thallium phosphide (TlP) is characterized by a room-temperature ML-estimated formation enthalpy of 0.06 eV/atom. K2MnO3 is characterized by a room-temperature ML-estimated formation enthalpy of -2.0 eV/atom. LaAlNiGeO6 is characterized by a room-temperature ML-estimated formation enthalpy of -2.6 eV/atom. TmMoSe4Cl is characterized by a room-temperature ML-estimated formation enthalpy of -1.1 eV/atom.